La₄Pd₂Pt₃ [P3̄m1]
functional: ML-r²SCAN
unscreened plasma energy of free electrons: 3.37 eV

SrCa₃Sb₃ [P4₂/nmc]
functional: ML-r2SCAN+rVV10
interband ε2 (3 eV): 8.3

cubic Ni₃Ge(110) grown on cubic ZrO₂(111)
functional: ML-r2SCAN+rVV10
shortest distance across: 1.90 Å

SrRhAl₄ [Pmma]
functional: ML-r²SCAN
colour CIELAB (L*): 79.3